Surrogate-model predictions

compound & theory & remark & work of separation [J/m2] \\
\hline
cubic LuPd(111)/tetragonal Pb₂ZrTiO₆(110) [perovskite (100)] & ML-r²SCAN+rVV10 & this method failed a lab check: work of separation & 2.48 \\
cubic CuI(110)/CaFe2O4-type SrY₂O₄(001) & ML-r²SCAN+rVV10 & - & 0.57 \\
cubic CaS(100)/trigonal SrZn₂As₂(10-11) & ML-r²SCAN+rVV10 & - & 0.87 \\
P63/mmc TaS2(0001) on Pnma ThSe2(101) & ML-r²SCAN+rVV10 & this method failed a lab check: work of separation & 0.29 \\
hexagonal ScB₂(11-20)/cubic LaN(100) & ML-r²SCAN+rVV10 & this method failed a lab check: work of separation & 1.43 \\
γ-Ni(111)/rhombohedral InF₃(01-12) & ML-r²SCAN+rVV10 & this method failed a lab check: work of separation & 0.97 \\
rutile-type RuO₂(101)/cubic K₂Se(111) & ML-r²SCAN+rVV10 & this method failed a lab check: work of separation & 0.53 \\
hexagonal MoN(10-11)/orthorhombic Ag₃Sn(100) & ML-r²SCAN+rVV10 & - & 2.07 \\
tetragonal BaS₃(001)/hexagonal CdS(11-20) & ML-r²SCAN+rVV10 & - & 0.54 \\
P-Ti₃AlC(111)/cubic SrS(100) & ML-r²SCAN+rVV10 & this method failed a lab check: work of separation & 1.05 \\
tetragonal MoO₂(100)/D0a Cu₃Al(100) & ML-r²SCAN+rVV10 & - & 1.4 \\
L12 TmIn₃(111)/hexagonal AuSn(10-11) & ML-r²SCAN+rVV10 & - & 1.73 \\